Learned estimates of DFT results for materials that may not exist (not simulated directly):

According to ML-DFT-PBEsol, Ti4AlSi4Pb3 (R-3m) has an elastic shear modulus of 42.9 GPa.

At the ML-DFT-r2SCAN level, Ni4Co4Fe3YO16 (P4_122) shows an elastic shear modulus of 74 GPa.

At the ML-r²SCAN+rVV10 level, TePb6SO12 (R-3c) shows an elastic shear modulus of 22.9 GPa.

At the ML-DFT-r2SCAN level, Ir5Al (P2/m) shows an elastic shear modulus of 172 GPa.

According to ML-DFT-r2SCAN, Cu2LaF7 (C2/c) has an elastic shear modulus of 25.3 GPa.

According to ML-DFT-r2SCAN, PtNbGe (Pnma) has an elastic shear modulus of 63 GPa.

According to ML-DFT-r2SCAN, Rb3BeF5 (I4/mcm) has an elastic shear modulus of 16.4 GPa.

According to ML-DFT-r2SCAN, Cu3Ag2NiZr2Hf (P6_3mc) has an elastic shear modulus of 48.6 GPa.

At the ML-DFT-r2SCAN level, VTiSi (P-62m) shows an elastic shear modulus of 97 GPa.

According to ML-DFT-PBEsol, Fe4Sc7LaGeC8 (C2/m) has an elastic shear modulus of 68 GPa.

According to ML-r²SCAN+rVV10, Sb2Po2S (R-3m) has an elastic shear modulus of 20.5 GPa.

At the ML-DFT-r2SCAN level, TiHfCo2Si2 (Pmc21) shows an elastic shear modulus of 108 GPa.